# A fitted model's guesses for real and hypothetical materials (not simulated directly)

* magnesium carbonate in No. 167, H_i: ML-HSE06 hybrid DFT (remark: further charges may be stable) transition level above valence band (0/-1) 4.44 eV
* K4ZnIn7As9 in R3: ML-r2SCAN+rVV10 mean linear thermal expansion at 300 K 12.5 ppm/K
* Nd5NSe4 in No. 166, V_N⁰, N-rich limit: ML-r2SCAN meta-GGA formation energy 3.48 eV
* TiNb12Al3 in No. 47: ML-r2SCAN meta-GGA plasma frequency 3.06 eV
* Zr2SeAsTe2 homobilayer: ML-r2SCAN+rVV10 (remark: this method failed a lab check) work of separation 0.383 J/m²
* amorphous (La2O3)0.818(BaO)0.182: ML-r2SCAN with HSE06's shift (remark: a learned potential made the glass; this method failed a lab check) predicted Tauc gap 4.74 eV
* Sb3Te2 homobilayer: ML-r2SCAN+rVV10 (remark: this method failed a lab check) work of separation 0.371 J/m²
* BiRhRuO6 in No. 11, V_O⁰, O-rich limit: ML-r2SCAN meta-GGA formation energy 1.69 eV
* SrSe(100) (Fm-3m)/BaO(100) (Fm-3m) interface: ML-r2SCAN+rVV10 (remark: this method failed a lab check) work of separation 0.50 J/m²
* (110)-oriented Th4Sc3Nb3N11 surface in No. 123: ML-r2SCAN meta-GGA surface energy 1.36 J/m2
* ordered SrTe0.2S0.8 in No. 87: ML-r2SCAN and r2SCAN+rVV10 static dielectric constant 10.9
* YPO4(100) (I41/amd)/LaAlO3(0001) (R-3c) interface: ML-r2SCAN+rVV10 (remark: this method failed a lab check) work of separation 1.76 J/m²
* Ca5ZnFe4(CO2)2(CO3)12 in No. 2: ML-r2SCAN+U bulk modulus 68 GPa
* Tl2Sc2TeS6 in No. 12: ML-r2SCAN+rVV10 predicted band gap 1.36 eV
* amorphous As22Sb13Se42S23: ML-r2SCAN+D3 (remark: a learned potential made the glass) formation energy -0.06 eV/atom
* Mg3Sb2(10-11) (P-3m1) grown on MoSe2(0001) (P63/mmc): ML-r2SCAN+rVV10 with HSE06 band edges valence offset (film less substrate) 1.21 eV
* (110)-oriented Sr2Y2Fe3P3O17 surface in No. 8, from the bulk band edges: ML-HSE06 hybrid DFT ionization potential 6.69 eV
* (100)-oriented CdGa4Sb4S surface in No. 8: an ML model of the study of adsorption in HSE06 (starting from r2SCAN+rVV10's structures) adsorption energy of O by HSE06 0.99 eV
* Fm-3m Co2FeAl(100) on Pnma LaInO3(110): ML-r2SCAN+rVV10 with HSE06 band edges (remark: this method failed a lab check) electron barrier 1.40 eV
* TlCu3ZnS3 in No. 25: ML-r2SCAN meta-GGA mean lattice thermal conductivity with one isotope of each element at 300 K by the Boltzmann equation in r2SCAN 0.66 W/(m K)
* IrAl in No. 198, Al–Ir antisite pair, charge: 0: ML-r2SCAN meta-GGA energy to exchange two nearby atoms 3.17 eV
* Y4AlGe3 in No. 25: ML-r2SCAN meta-GGA predicted band gap 0.00 eV
* Si5O(PO4)6 in R-3, interstitial H, in the growth that favours it most: ML-r2SCAN with HSE06 band edges (remark: further charges may be stable) formation energy with Fermi level in mid gap 1.84 eV
* Pd2Si contact on BP(001): ML-r2SCAN meta-GGA interface energy 1.24 J/m²